Approximate values from a learned model for real and hypothetical materials

Ba7Ge3N2 (Cmmm) was studied in ML-r²SCAN, where its average linear thermal expansivity at room temperature equals 16.9 ppm/°C.

Ba3Te2Se (Immm) was studied in ML-r2SCAN+rVV10, where its isotopically pure average lattice thermal conductivity at room temperature (r2SCAN, BTE) equals 5.0 W m⁻¹ K⁻¹.

Within ML-r²SCAN, ZrMo2 on ZnO(10-10) is found to have an areal energy density of the interface of -1.73 J m⁻².

Ti0.8Ca0.2O1.8/GaN was studied in ML-r2SCAN with hybrid band edges (remark: a learned potential made the glass; this method failed a lab check), where its ΔEc (Ti0.8Ca0.2O1.8 relative to GaN) equals 0.86 eV.

Within ML-r²SCAN, a-Si0.41Mg0.32Y0.27O1.54 (remark: a learned potential made the glass) is found to have a formation energy of -3.19 eV atom⁻¹.

Cr solute in Pt at 550 K was studied in ML-r²SCAN, where its grain boundary segregation free energy equals 0.07 eV.

SiC(110) [F-43m] with an Ar(100) overlayer was studied in ML-r2SCAN+rVV10 (remark: this method failed a lab check), where its W_sep equals 0.14 J m⁻².

LiHgBi (F-43m) was studied in ML-r²SCAN, where its ΔHf equals -0.22 eV atom⁻¹.

Substitutional Fe on the Ba site (Fe_Ba) in Ba3La2Sb4 (Cmmm) was studied in ML-HSE (remark: further charges may be stable), where its acceptor level (0/−) above Ev equals 0.47 eV.

Within ML-r²SCAN, Cd2B2O5 (P-1) is found to have an isotopically pure average lattice thermal conductivity at room temperature (r2SCAN, BTE) of 2.40 W m⁻¹ K⁻¹.

Within ML-r2SCAN+rVV10, Fm-3m NaH(100) on R-3 NiTiO3(0001) (remark: this method failed a lab check) is found to have a W_sep of 1.23 J m⁻².

Within ML-r²SCAN, CdGaBO4 (I-4) is found to have a ΔHf of -2.05 eV atom⁻¹.

CoGeO3 (R-3) was studied in ML-r2SCAN+U (remark: without LO-TO splitting), where its highest-frequency Γ mode without LO–TO splitting equals 699 cm⁻¹.

Th3Pt4(01-12) surface (R-3) was studied in ML-GGA-PBEsol, where its surface formation energy equals 1.35 J m⁻².

Within ML-HSE, ordered Ba0.2Sr0.8O (P6_3/mmc) is found to have a predicted bandgap energy of 4.30 eV.

PuGa2Al2 (I4/mmm) was studied in ML-r²SCAN, where its predicted bandgap energy equals 0.00 eV.

Within ML-HSE06 with spin–orbit coupling, an In0.5Ga0.5As0.0625Sb0.9375/AlAs heterostructure on GaSb(001) (remark: this method failed a lab check) is found to have an electron barrier from In0.5Ga0.5As0.0625Sb0.9375 into AlAs of 0.02 eV.

RbZr3Se6 (P2/m) was studied in ML-r2SCAN+D4, where its shear modulus G equals 16.1 GPa.

Within ML-r²SCAN, AuP2O6 (C2/c) (remark: without LO-TO splitting) is found to have a highest-frequency Γ mode without LO–TO splitting of 1294 cm⁻¹.

Within ML-r2SCANh, Li2Mg3Si2 (P4_2mc) is found to have a ΔHf of -0.20 eV atom⁻¹.

Ba2MgS3 (P-3m1) was studied in ML-r2SCAN+rVV10 (remark: without LO-TO splitting), where its highest-frequency Γ mode without LO–TO splitting equals 307 cm⁻¹.

Within an ML model of a learned potential, a-Si0.18As0.09Se0.73 is found to have a mass density (ρ) of 3.54 g/cm^3.

Within ML-r2SCAN+rVV10, Pmmn Cu3Sn(001) on Pnna GeAsSe(001) (remark: this method failed a lab check) is found to have a W_sep of 0.45 J m⁻².

a film of Ba3In2O6(001) on SrO2(001) was studied in ML-r2SCAN+rVV10 with HSE06 band edges, where its hole barrier from Ba3In2O6 into SrO2 equals 0.56 eV.